W3Ru3Cd in P-3m1, No. 164 by ML-r2SCAN => bulk modulus 251 GPa
Y2Mg3Ag9 in C222, No. 21 by ML-r2SCAN => bulk modulus 79 GPa
Pr4ErNi in F-43m, No. 216 by ML-r2SCAN => bulk modulus 40 GPa
Ca2YPaN4 in Fdd2, No. 43 by ML-r2SCAN => bulk modulus 134 GPa
ScCr2O4 in P2_1/m, No. 11 by ML-r2SCAN+U => bulk modulus 167 GPa
MnCrAgN in R3, No. 146 by ML-r2SCAN => bulk modulus 128 GPa
CsRbGeCl4 in I4mm, No. 107 by ML-r2SCAN+rVV10 => bulk modulus 19 GPa
Sm3SbAs in P4_2/mnm, No. 136 by ML-r2SCAN => bulk modulus 67 GPa
C10H11NTe in P-1, No. 2 by ML-r2SCAN => bulk modulus 9 GPa
NiSiSe3 in C2/m by ML-r2SCAN => bulk modulus 19 GPa
NaGa7S8 in R3m by ML-r2SCAN+rVV10 => bulk modulus 38 GPa
La2Mg3Si15Ni10 in I4/mmm by ML-PBEsol => bulk modulus 136 GPa